Q: What does ML-DFT-r2SCAN give for orthorhombic YMg₇Co₅ in Imm2, No. 44?
A: The elastic anisotropy index Aᵁ is 0.63.

Task: estimate the ML-r2SCAN+rVV10 result for Ba3GeO in Pnma.
Answer: elastic anisotropy index Aᵁ 0.084

Task: estimate the ML-r2SCAN+rVV10 result for trigonal Sr₃TeS₂ in P3̄m1, No. 164.
Answer: elastic anisotropy index Aᵁ 0.60

Task: estimate the ML-DFT-r2SCAN result for NiGaGe in I4/mmm.
Answer: elastic anisotropy index Aᵁ 0.239

Task: estimate the ML-DFT-r2SCAN result for triclinic Au₅Ga₂Al₂ in P1̄, No. 2.
Answer: elastic anisotropy index Aᵁ 2.28

Task: estimate the ML-DFT-r2SCAN result for CrBAsO in Pmc21.
Answer: elastic anisotropy index Aᵁ 1.03

Task: estimate the ML-r2SCAN+U result for monoclinic Mn₂GeO₆ in C2/m, No. 12.
Answer: elastic anisotropy index Aᵁ 5.5

Q: What does ML-DFT-r2SCAN give for monoclinic magnesium rubidium phosphate in P2₁/c, No. 14?
A: The elastic anisotropy index Aᵁ is 0.87.

Task: estimate the ML-r2SCAN+rVV10 result for hexagonal Cs₆BeS₄ in P6₃mc, No. 186.
Answer: elastic anisotropy index Aᵁ 0.160

Task: estimate the ML-DFT-r2SCAN result for Bi3AlO6 in R-3.
Answer: elastic anisotropy index Aᵁ 1.12

Q: What does ML-DFT-r2SCAN give for tetragonal TaNb₈VFe₂Co₄ in P4/mmm, No. 123?
A: The elastic anisotropy index Aᵁ is 0.211.

Task: estimate the ML-DFT-r2SCAN result for tetragonal TiPd₂O₄ in I4₁/a, No. 88.
Answer: elastic anisotropy index Aᵁ 1.36

Q: What does ML-DFT-r2SCAN give for tetragonal Er₂Zr₂Pd in I4/mmm, No. 139?
A: The elastic anisotropy index Aᵁ is 0.34.

Q: What does ML-DFT-r2SCAN give for tetragonal Sc₄RuIn₃ in P4/mmm, No. 123?
A: The elastic anisotropy index Aᵁ is 1.45.

Q: What does ML-DFT-r2SCAN give for monoclinic Y₅Si₃ in C2/c, No. 15?
A: The elastic anisotropy index Aᵁ is 0.256.

Q: What does ML-r2SCAN+rVV10 give for orthorhombic RbSrPS₄ in Pnma, No. 62?
A: The elastic anisotropy index Aᵁ is 1.89.

Task: estimate the ML-r2SCAN+rVV10 result for monoclinic RbPbZnBr₅ in C2/c, No. 15.
Answer: elastic anisotropy index Aᵁ 2.44

Q: What does ML-DFT-r2SCAN give for Pd4Pt4Bi in I4/mmm?
A: The elastic anisotropy index Aᵁ is 1.05.

Q: What does ML-DFT-r2SCAN give for monoclinic Na₂Y₇Ti₅Sn₄ in P2₁, No. 4?
A: The elastic anisotropy index Aᵁ is 0.35.

Q: What does ML-DFT-r2SCAN give for ZrLaIr3 in Cmcm?
A: The elastic anisotropy index Aᵁ is 0.83.

Task: estimate the ML-DFT-r2SCAN result for tetragonal Y₄Zn₃Cr₂In₃Cu₈ in P4̄m2, No. 115.
Answer: elastic anisotropy index Aᵁ 0.79

Task: estimate the ML-DFT-r2SCAN result for tetragonal Y₅AlAg₄ in P4/mmm, No. 123.
Answer: elastic anisotropy index Aᵁ 0.30

Task: estimate the ML-DFT-r2SCAN result for hexagonal Zr₅NiSn₃ in P6₃/mcm, No. 193.
Answer: elastic anisotropy index Aᵁ 0.091

Q: What does ML-DFT-r2SCAN give for Mg2TeS in Pnma?
A: The elastic anisotropy index Aᵁ is 0.51.

Task: estimate the ML-DFT-r2SCAN result for orthorhombic Ca₂Au₂In in Pnc2, No. 30.
Answer: elastic anisotropy index Aᵁ 0.78

Task: estimate the ML-DFT-r2SCAN result for orthorhombic CoBi₃Se₄ in Cmmm, No. 65.
Answer: elastic anisotropy index Aᵁ 2.56

Task: estimate the ML-DFT-r2SCAN result for trigonal NdCr₂Si₂C in P3m1, No. 156.
Answer: elastic anisotropy index Aᵁ 0.174

Task: estimate the ML-DFT-r2SCAN result for rhombohedral MgSn₅ in R3̄, No. 148.
Answer: elastic anisotropy index Aᵁ 1.09

Task: estimate the ML-DFT-r2SCAN result for triclinic Cs₂Li₂ScNb₂O₂F₁₃ in P1̄, No. 2.
Answer: elastic anisotropy index Aᵁ 1.15

Task: estimate the ML-DFT-r2SCAN result for ScIr3B3 in P63/m.
Answer: elastic anisotropy index Aᵁ 0.86

Q: What does ML-r2SCAN+U give for monoclinic ordered Al₀.₇₅Ga₀.₂₅BiSbO₆ in P2₁, No. 4?
A: The elastic anisotropy index Aᵁ is 0.183.

Q: What does ML-DFT-r2SCAN give for Sc8Ag2Zn in C2/m?
A: The elastic anisotropy index Aᵁ is 0.81.